Task: estimate the ML-r2SCAN shifted to the HSE06 gap result for TiTeO5 in Ccce, no. 68.
Answer: α at 589 nm (direct transitions only) 0 per μm

Q: What does ML-r2SCAN+U shifted to the HSE06 gap give for LaCrMo2O8 in I-4?
A: The α at 589 nm (direct transitions only) is 1 per μm.

Q: What does ML-r2SCAN+rVV10 shifted to the HSE06 gap give for AsOBr3 in P1, no. 1?
A: The α at 589 nm (direct transitions only) is 0 per μm.

Q: What does ML-r2SCAN+rVV10 shifted to the HSE06 gap give for the thallium rubidium mercury bromide TlRbHgBr4 in P21/m, no. 11?
A: The α at 589 nm (direct transitions only) is 0 per μm.